These notes report only estimates from a machine-learned model of what the named methods would give, not calculations or measurements. Some random noise has been added.

The estimated HSE functional places the association energy (energy cost of separating the pair) for neutral pair from neutral constituents for a Fe-on-Si substitution paired with a Ru-on-Si substitution in zincblende SiGe (alloy with ordered site occupancy) at 0.3 eV.
The estimated HSE result for the complex binding energy (energy released on pairing) for neutral defects of a substitutional Ca atom paired with a substitutional Zr atom in diamond-cubic germanium (#227) is about 2.1 eV.
Our estimated HSE estimate of the binding energy E_b for neutral defects (positive if bound) for Be on Ge's site next to Br on Si's site in zinc-blende SiGe (F-43m, an ordered alloy) is 2.8 eV.
In estimated HSE, the stepwise interstitial binding energy associated with the complex formed when a single Mo interstitial joins the vacancy-dopant cluster In2V in diamond-cubic germanium (remark: all defects neutral) is 1.6 eV.
Density functional theory with estimated HSE puts the association energy for neutral pair from neutral constituents (positive if bound) for Ag on Ge's site next to Na on Si's site in zinc-blende SiGe (F-43m, an ordered alloy) at 1.51 eV.
Within the estimated HSE approximation, the interstitial detachment energy (cost of moving the added interstitial far from the cluster, all species neutral) for a single Hf interstitial trapped by a vacancy with two Se on neighbouring lattice sites in diamond cubic Si (Fd-3m) takes the value 2.3 eV.
Based on estimated HSE, the E_bind for neutral defects (positive means attraction) for the Li-Sc pair (Liᵢ–Scᵢ) in diamond cubic silicon is estimated at 0.7 eV.
Based on estimated HSE, the total binding energy (neutral cluster relative to all its separate neutral parts, positive if bound) for the vacancy-centred Be2Mg2V cluster in diamond-cubic Ge (Fd-3m) is estimated at 2.9 eV.
In the estimated HSE description of the Bi–Se complex (Bi(Si)–Se(Ge)) in zinc blende SiGe (compositionally ordered alloy), the E_bind (neutral defects, > 0 is attractive) is about 0.89 eV.
In the estimated HSE description of the Al<sub>i</sub>–Sc<sub>Si</sub> center in diamond cubic Si, the binding energy E<sub>b</sub> (neutral pair from neutral constituents, positive means attraction) is 2.24 eV.
For the binding energy (positive if they attract) (between neutral defects) of Mn on Si's site next to vanadium on Ge's site in zinc-blende SiGe (F-43m, an ordered alloy), estimated HSE yields about 2.8 eV.
We report the estimated HSE binding energy of the complex (energy cost of separating the pair) for neutral defects for Sb substituting for Ge neighboring Ba substituting for Ge in zinc-blende Si<sub>0.5</sub>Ge<sub>0.5</sub> (an ordered alloy) as 1.2 eV.
